These calculated values have been blurred a little, so none is exact

Calculations on the nearest-neighbour configuration of one Li atom in an interstitial position and In occupying one Hf site in baddeleyite-type HfO2 with approximate HSE06 (remark: some electrons of In_Hf–Li_i(-2) may be the host's own; some electrons of Li_i(-1) may be the host's own) yield an energy released by the reaction In_Hf(-1) + Li_i(-1) → In_Hf–Li_i(-2) of -0.1 eV.
Calculations on the Al_C-B_C pair in diamond (C) with approximate HSE06 yield a binding energy of the 0 complex of 2.94 eV.
With approximate HSE06, we obtain for O in place of one C atom paired with a V_Si vacancy in 3C-SiC (remark: v_Si can rearrange into a lower defect) an energy released by the reaction O_C(+1) + v_Si(-1) → O_C–v_Si(0) of 4.37 eV.
Calculations on a complex of the O_i defect and Sb at a site normally held by Si at nearest-neighbour separation in c-Si with approximate HSE06 yield a binding energy (positive if they attract) (between neutral defects) of -0.25 eV.
With approximate HSE06, we obtain for In on Ga's site next to Ti on Ga's site in β-Ga2O3 a pair binding energy at total charge 0 of 0.02 eV.
Calculations on carbon substituting for oxygen beside an As_Si substitution in alpha-quartz SiO2 with approximate HSE06 (remark: As_Si–C_O can rearrange into a lower defect) yield a neutral complex dissociation energy of 3.43 eV.
Calculations on a vacancy left by a missing Al atom directly beside N occupying one O site in theta-Al2O3 in C2/m with approximate HSE06 (remark: N_O–v_Al(-4) may not be converged; N_O–v_Al can rearrange into a lower defect; v_Al(-3) may not be converged) yield a binding energy associated with N_O(-1) + v_Al(-3) → N_O–v_Al(-4) of -1.22 eV.
With approximate HSE06, we obtain for a complex of lanthanum on the hafnium site and a titanium atom occupying a hafnium site in HfZrO4 in Pc (an ordered alloy) a neutral-state association energy of 0.13 eV.
With approximate HSE06, we obtain for a C_N substitution paired with an O atom at an interstitial site in β-Si3N4 in P63/m an energy gain upon C_N(+1) + O_i(+1) → C_N–O_i(+2) of 2.96 eV.
Calculations on the nearest-neighbour pair of an empty O lattice site and Mg at a site normally held by Zr in baddeleyite (ZrO2) with approximate HSE06 yield a binding energy, neutral complex from neutral partners of 7.05 eV.
Calculations on Mg in place of one In atom paired with Ti substituting for In in bixbyite In2O3 in Ia-3 with approximate HSE06 (remark: the host may rearrange around Mg_In–Ti_In(+2); the host may rearrange around Mg_In(+1)) yield a complex binding energy, Mg_In(+1) + Ti_In(+1) → Mg_In–Ti_In(+2) of 0.2 eV.
Calculations on C on Ga's site next to C on N's site in alpha-GaN with approximate HSE06 (remark: the host may rearrange around C_Ga–C_N(+4); C_Ga–C_N(+4) may not be converged; the host may rearrange around C_N(+3)) yield a binding energy of the +4 complex of 3.14 eV.
Calculations on a complex of C occupying one B site and one C atom in place of a host B atom at nearest-neighbour separation in zinc-blende BN with approximate HSE06 yield a fixed-charge binding energy for C_B(0) + C_B(+1) → C_B–C_B(+1) of 0.46 eV.